- Zn3Rh3In (space group Cmmm): ML-LDA elastic shear modulus 75 GPa
- tetragonal Sc6NiPd4 (space group I4/mmm): ML-r²SCAN, quasi-harmonic to first order r²SCAN orientation-averaged coefficient of linear thermal expansion at 300 K 12.5 ppm/°C
- monoclinic NbPdPt2 (space group P2/m): ML-r²SCAN unscreened plasma frequency 4.50 eV
- amorphous Ge63Ga34Sn3 oxide: ML-r²SCAN+rVV10 (remark: a learned potential made the glass) Young's modulus 64 GPa
- LiWVO6 (space group P21/c): ML-r²SCAN bulk modulus 66 GPa
- rhombohedral SrCeCu2O4 (space group R32): ML-r²SCAN+U, averaged at 300 K average hole effective mass 5.4 m₀
- monoclinic Ag6SnIn3 (space group P21/m), (101) surface: ML-RPBE E_ads(H) from RPBE 0.36 eV
- rhombohedral HgMnBr4 (space group R-3m): ML-r²SCAN+U average electron effective mass 0.40 m₀